ML estimates for possibly hypothetical materials (not simulated directly).

Compound  Space group  System  Functional  Remark  Result
Mo2WSe2S4  P3m1  -  ML-r2SCAN+rVV10  -  conduction-band effective mass 0.57 m_e
KI(100)/TaON(100) interface  -  -  ML-r2SCAN+rVV10 with HSE06 band edges  -  valence band offset of KI with respect to TaON 0.65 eV
Nb3Cu/a-HfO2 interface  -  -  ML-r2SCAN  a learned potential made the glass  work of adhesion Wad for rigid separation 2.58 J m⁻²
Ge0.5Si0.5/Sn heterojunction, strained to Si (001)  -  -  ML-HSE06+SOC  this method failed a lab check  valence band offset of Si0.5Ge0.5 with respect to Sn -0.61 eV
β-Al1.25In0.5Ga0.25O3/β-Al0.75Ga1.25O3 on β-Al0.75Ga1.25O3(−201)  -  -  an ML model of a dielectric-dependent hybrid+SOC  this method failed a lab check  conduction band offset of β-Al0.75Ga1.25O3 with respect to β-Al1.25In0.5Ga0.25O3 0.06 eV
Ho2CaO4  Pnma  oxygen vacancy diffusion, ion charge: -2, path: the easiest  ML-r2SCAN on a learned potential's paths  -  migration energy 0.51 eV
Zn3YP3  P63/mmc  -  ML-r2SCAN  -  estimated band gap 0.46 eV
InGa3Sr2(11-2)  Cm  -  ML-r2SCAN  -  γ_surf 0.71 J m⁻²
melt-quenched amorphous S58Ge27Ta15  -  -  ML-r2SCAN+rVV10  a learned potential made the glass  Young's modulus of elasticity 31.6 GPa
Zn2AgO4  Imma  -  ML-r2SCAN+U  -  estimated band gap 0.00 eV
Ag(100) on LaVO4(010), fit 3  -  -  ML-r2SCAN+rVV10 with HSE06 band edges  this method failed a lab check  Schottky barrier to the conduction band 0.80 eV
Ru(0001) on ZnAl2O4(001) (spinel structure)  -  -  ML-r2SCAN+rVV10 with HSE06 band edges  -  Schottky barrier to the conduction band 2.68 eV
PaRb2F7(001)  C2/c  from the bulk band edges  ML-HSE06  -  E_vac − E_VBM 9.80 eV
Ti4NdLa7Se20  C2/m  -  ML-r2SCAN  -  conduction-band effective mass 1.80 m_e
SiBPN4(21-31)  R3  -  ML-r2SCAN  -  γ_surf 2.22 J m⁻²
melt-quenched amorphous Nb2O5-Al2O3-Ga2O3 (molar ratio 68:24:8)  -  -  ML-r2SCAN+rVV10  a learned potential made the glass  ΔEf -2.86 eV atom⁻¹
Zr7Mn8N3  R3m  -  ML-r2SCAN  -  bulk elastic modulus 112 GPa
Ag4As2N(001)  I4/mmm  -  ML-r2SCAN  -  γ_surf 0.44 J m⁻²
BaSiO3(001)/Sr3SiO5(101) interface  -  -  ML-r2SCAN+rVV10 with HSE06 band edges  -  valence band offset of BaSiO3 with respect to Sr3SiO5 -1.27 eV
monolayer InSe contacted by Mo(111)  -  -  ML-r2SCAN+rVV10 with HSE06 band edges  this method failed a lab check  Schottky barrier to the conduction band 1.00 eV
amorphous Be0.9Ge0.1O1 on GaN  -  -  ML-r2SCAN with hybrid band edges  a learned potential made the glass; this method failed a lab check  electron barrier height 2.58 eV
α-Ga2O3(0001) contacted by Nb3Pb  -  -  ML-r2SCAN  -  interface energy E_int -0.68 J m⁻²
Ir2Si3(0001)  P63/mmc  -  ML-PBEsol  -  electron work function 4.60 eV
MnAs(10-10) on SrO(100)  -  -  ML-r2SCAN+rVV10 with HSE06 band edges  this method failed a lab check  Schottky barrier to the conduction band 3.67 eV